Estimated by a model fitted to DFT

monoclinic Nb2Se(100) covered by fcc Th(111) | ML-predicted r²SCAN+rVV10 | work of separation W_sep: 2.3 J m-2
Fm-3m Ag(100) on I4/mcm Ba3SiO5(001) | ML-predicted r²SCAN+rVV10 (remark: this method failed a lab check: work of separation) | work of separation W_sep: 0.7 J m-2
chalcopyrite AgAlTe2(103) covered by cubic Ca(100) | ML-predicted r²SCAN+rVV10 (remark: this method failed a lab check: work of separation) | work of separation W_sep: 1.7 J m-2
Pm-3m Ni3Si(110) on P42/mnm V8N(100) | ML-predicted r²SCAN+rVV10 | work of separation W_sep: 5.5 J m-2
trigonal Ta2C(0001) covered by L12 NbRh3(100) | ML-predicted r²SCAN+rVV10 | work of separation W_sep: 6.1 J m-2
B2 TiTc(100) covered by tetragonal PdHg(110) | ML-predicted r²SCAN+rVV10 | work of separation W_sep: 2.8 J m-2
δ-Ni2Si(001) covered by orthorhombic CaAg(001) | ML-predicted r²SCAN+rVV10 | work of separation W_sep: 2.4 J m-2
P4/mbm Hf3Si2(110) on Fd-3m Ge(111) | ML-predicted r²SCAN+rVV10 (remark: this method failed a lab check: work of separation) | work of separation W_sep: 3.1 J m-2
C2/m CuAl(001) on Cmcm NiB(110) | ML-predicted r²SCAN+rVV10 | work of separation W_sep: 3.3 J m-2
Pm-3m CoAl(110) on P4mm BaTiO3(100) | ML-predicted r²SCAN+rVV10 (remark: this method failed a lab check: work of separation) | work of separation W_sep: 2 J m-2
cubic TbHg(100) covered by orthorhombic ScSi(111) | ML-predicted r²SCAN+rVV10 | work of separation W_sep: 2.4 J m-2
orthorhombic SrSn(111) covered by 1T'-MoTe2(001) | ML-predicted r²SCAN+rVV10 | work of separation W_sep: 0.7 J m-2
Fm-3m Pt(111) on Pcca BiGaO3(100) | ML-predicted r²SCAN+rVV10 (remark: this method failed a lab check: work of separation) | work of separation W_sep: 1.5 J m-2
Al3Sc(111) on LaScO3(100) (orthorhombic perovskite structure) | ML-predicted r²SCAN+rVV10 (remark: this method failed a lab check: a work of adhesion's change between two substrates) | work of separation W_sep: 1.3 J m-2
cubic InP(100) covered by cubic LiZn(110) | ML-predicted r²SCAN+rVV10 (remark: this method failed a lab check: work of separation) | work of separation W_sep: 1.9 J m-2
orthorhombic Sr2Sn(001) covered by cubic LaPd3(100) | ML-predicted r²SCAN+rVV10 (remark: this method failed a lab check: work of separation) | work of separation W_sep: 2.2 J m-2
tetragonal Ca4As2O(101) covered by hexagonal NbAu2(11-20) | ML-predicted r²SCAN+rVV10 (remark: this method failed a lab check: work of separation) | work of separation W_sep: 1.8 J m-2
R-3m Sb(0001) on P-3m1 BaMg2Bi2(0001) | ML-predicted r²SCAN+rVV10 (remark: this method failed a lab check: work of separation) | work of separation W_sep: 0.4 J m-2
C15 MgCu2(100) covered by cubic ScS(100) | ML-predicted r²SCAN+rVV10 | work of separation W_sep: 1.3 J m-2
trigonal HfS2(0001) covered by trigonal Sc2C(0001) | ML-predicted r²SCAN+rVV10 (remark: this method failed a lab check: work of separation) | work of separation W_sep: 2.2 J m-2
Ca-terminated CaZrO3(010)–Tl(0001) interface | ML-predicted r²SCAN+rVV10 (remark: this method failed a lab check: a work of adhesion's change between two substrates) | work of separation W_sep: 0.6 J m-2
cubic ZnS(110) covered by hexagonal WB2(0001) | ML-predicted r²SCAN+rVV10 (remark: this method failed a lab check: work of separation) | work of separation W_sep: 2.7 J m-2
Fdd2 Y3Ge5(001) on R3m NiS(02-21) | ML-predicted r²SCAN+rVV10 | work of separation W_sep: 1.8 J m-2
cubic AlP(110) covered by orthorhombic Ag3Sn(100) | ML-predicted r²SCAN+rVV10 (remark: this method failed a lab check: work of separation) | work of separation W_sep: 0.9 J m-2
O-terminated PtCoO2(01−11)–W(110) interface | ML-predicted r²SCAN+rVV10 (remark: this method has passed no lab check, and failed one on pairs that react) | work of separation W_sep: 3.7 J m-2
Pm-3m ScPt(110) on P21/c Ca3WO6(10-1) | ML-predicted r²SCAN+rVV10 (remark: this method failed a lab check: work of separation) | work of separation W_sep: 2.1 J m-2
cubic CaS(100) covered by trigonal MgI2(01-11) | ML-predicted r²SCAN+rVV10 | work of separation W_sep: 0.6 J m-2
tetragonal Ta2Si(112) covered by hexagonal TaS2(0001) | ML-predicted r²SCAN+rVV10 | work of separation W_sep: 2.6 J m-2
cubic LaSb(100) covered by hexagonal V2AlC(0001) | ML-predicted r²SCAN+rVV10 | work of separation W_sep: 2.5 J m-2
P42/mnm V8N(110) on F-43m NiMnSb(110) | ML-predicted r²SCAN+rVV10 | work of separation W_sep: 3.4 J m-2
α-Pt2Si(101) covered by monoclinic Nb2Se(001) | ML-predicted r²SCAN+rVV10 | work of separation W_sep: 1.6 J m-2
orthorhombic Bi2O2S(021) covered by tetragonal Ta2B(101) | ML-predicted r²SCAN+rVV10 (remark: this method failed a lab check: work of separation) | work of separation W_sep: 3 J m-2